Estimates for ideal, clean interfaces

compound	functional	remark	work of interfacial separation [J/m²]
P4/nmm PaAs2(001) on I41/a BaMoO4(001)	estimated r2SCAN+rVV10	this method failed a lab check: work of separation	1.3